Calculated results with some random noise added

approximate HSE06 gives substitutional W on the Hf sublattice in HfO2 [Pca21] a +2/+1 level, VBM-referenced of 3.09 eV.